Surrogate-model predictions

## cubic In2O3(100) covered by orthorhombic ZnSiN2(010)
surrogate r2SCAN+rVV10 results
work of separation W_sep: 1.79 J/m²

## orthorhombic LaRh(010) covered by cubic MgAu(100)
surrogate r2SCAN+rVV10 results
work of separation W_sep: 1.97 J/m²

## Pnnm CrB4(101) on Fm-3m Al(100)
surrogate r2SCAN+rVV10 results
work of separation W_sep: 2.6 J/m²

## cubic HoTl(100) covered by tetragonal Mo2B(001)
surrogate r2SCAN+rVV10 results
work of separation W_sep: 4.12 J/m²

## P63/mcm Zr5Ge3(0001) on P4/mmm CoPt(001)
surrogate r2SCAN+rVV10 results
work of separation W_sep: 4 J/m²

## tetragonal AgGaSe2(110) covered by orthorhombic BaPdS2(110)
surrogate r2SCAN+rVV10 results
work of separation W_sep: 0.55 J/m²

## cubic AcH2(111) covered by hexagonal Hf(10-10)
surrogate r2SCAN+rVV10 results
work of separation W_sep: 1.96 J/m²

## tetragonal ZnGeP2(110) covered by cubic YIr2(110)
surrogate r2SCAN+rVV10 results
remark: this method failed a lab check: work of separation
work of separation W_sep: 3.23 J/m²

## Cmce BaSiN2(010) on Fm-3m SrO(100)
surrogate r2SCAN+rVV10 results
work of separation W_sep: 0.49 J/m²

## cubic KZnF3(100) covered by cubic TaN(100)
surrogate r2SCAN+rVV10 results
remark: this method failed a lab check: work of separation
work of separation W_sep: 1.46 J/m²

## half-Heusler ThNiSn(110) covered by orthorhombic Ag2GeS3(110)
surrogate r2SCAN+rVV10 results
work of separation W_sep: 1.99 J/m²

## cubic PbSe(110) covered by L12 ScRh3(110)
surrogate r2SCAN+rVV10 results
remark: this method failed a lab check: work of separation
work of separation W_sep: 2.24 J/m²

## half-Heusler LiZnN(110) covered by rhombohedral CuAlO2(01-12)
surrogate r2SCAN+rVV10 results
work of separation W_sep: 0.91 J/m²

## Fm-3m Au(111) on P63/m Ti3Se4(10-10)
surrogate r2SCAN+rVV10 results
work of separation W_sep: 1.5 J/m²

## γ′-Cu3Al(100) covered by CsCl-type LiTl(110)
surrogate r2SCAN+rVV10 results
work of separation W_sep: 1.76 J/m²

## Pm-3m TiRu(100) on Cmcm Hf3AlN(001)
surrogate r2SCAN+rVV10 results
work of separation W_sep: 5.26 J/m²